At the ML-HSE06 + spin-orbit coupling level, Ge/AlP0.6875As0.3125 (substrate: Si0.25Ge0.75(001)) (remark: this method failed a lab check) shows a hole barrier from the first layer into the second of 1.5 eV.